README: all listed values are machine-learned estimates of what the stated method would give and should not be cited as calculations or measurements. Some random noise has been added.

The short answer is that the ML-predicted HSE06 pair dissociation energy (energy needed to split the neutral pair into isolated neutral defects) for the 1NN complex of one Mn atom in place of a host Zn atom with the Fe interstitial in ZnO is about 1.7 eV.
For an interstitial Mo atom where Pb meets Si(111) (remark: an idealized interface), the solute segregation energy (energy with the dopant at its preferred interface site less that with it in the semiconductor) at the ML-predicted r2SCAN level of theory is -0.53 eV.
The entry for a complex of the Mo vacancy and one Sb atom in place of a host S atom at nearest-neighbour separation in monolayer MoS2 records the ML-predicted HSE06 neutral binding energy (referenced to the two isolated neutral defects, positive if pairing is favoured) as 1.5 eV.
ML-predicted r2SCAN segregation energy (dopant energy at the best interface site minus that inside the semiconductor) for interstitial C at the boundary between SiGe(001) and a film of Ti (remark: an idealized interface): -2.78 eV.
Question: For Re occupying one Si site as a nearest neighbour of Se substituting for Ge in SiGe, ordered as zinc blende (the real alloy is random), what is the defect-pair binding energy (all species neutral, positive for attraction) in ML-predicted HSE06? Answer: about 2.1 eV.
Here the work of separation after relaxation for NiAl(110) on Sc2O3(110) (bixbyite structure) with 1.3e15 H atoms per square centimetre where the two meet (remark: this method failed a lab check: a work of adhesion's change between two substrates) is given by ML-predicted r2SCAN+rVV10 as 0.94 J/m².
The predicted interfacial segregation energy for Al at a site normally held by Ge at the interface of Ge(001) with an overlayer of YGe (remark: an idealized interface), using ML-predicted r2SCAN, is -0.7 eV.
The table lists the ML-predicted HSE06 association energy (energy released on pairing, with all species neutral) for the Pd adatom next to the V_Se defect in monolayer MoSe2 as about 3.2 eV.
Applied to an overlayer of Ag(111) on Mo5Si3(101) (W5Si3 structure) with Mg at 0.40 monolayer coverage at the buried interface (remark: this method has passed no lab check, and failed one on pairs that react), ML-predicted r2SCAN+rVV10 gives the relaxed interfacial work of separation as 2.36 J/m2.
We consider the CuAu(101)-on-MoO2(-101) (tugarinovite structure) interface carrying 5.5 atoms of H per square nanometre (remark: not checked against measurements), for which the ML-predicted r2SCAN film-substrate work of separation (including relaxation, with the impurity remaining on the surface where it is more stable) is about 0.0 J/m2.
Within ML-predicted r2SCAN+rVV10, the interfacial work of separation for the W(110)/quartz-type SiO2(0001) boundary decorated with a sheet density of 9.7e14 S atoms per cm² (remark: this method failed a lab check: a work of adhesion's change between two substrates) comes to 0.4 J/m2.
Our ML-predicted r2SCAN estimate of the segregation energy (negative when the best interface site is more stable than a site inside the semiconductor) for an interstitial Ru atom located at the Si(111)/La (fcc) boundary (remark: an idealized interface) is about -2.4 eV.
Within ML-predicted HSE06, the pair binding energy for Sc at a site normally held by La as a nearest neighbour of C at a site normally held by O in La2O3 (remark: all defects neutral) comes to -0.07 eV.
At the ML-predicted HSE06 level, the pairwise binding energy for an extra Nb atom between lattice sites as a nearest neighbour of Mn substituting for Sc in Sc2O3 (remark: all defects neutral) is 3.92 eV.
Property: pairwise binding energy; system: the Pd interstitial in the first coordination shell of an interstitial vanadium atom in SiGe, ordered as zinc blende (the real alloy is random) (remark: all defects neutral); ML-predicted HSE06 value: 1.39 eV.
Using ML-predicted HSE06, we find that the pair binding energy for interstitial Hf as a nearest neighbour of an interstitial C atom in bulk 2H-MoS2 (remark: all defects neutral) is 0.8 eV.
The short answer is that the ML-predicted HSE06 binding energy (drop in energy from two distant neutral defects to one neutral pair) for one Ti atom in an interstitial position with vanadium at a site normally held by Ti as its nearest neighbour in TiO2 (I41/amd) is 1.04 eV.
With exchange and correlation described by ML-predicted r2SCAN, the relaxed adhesion energy (work per area to split the interface, minimized over which surface keeps the impurity) for Rh(001) deposited over 3/4 ML of F on polar orthorhombic hafnia-type ZrO2(100) (remark: not checked against measurements) is 1.08 J/m2.
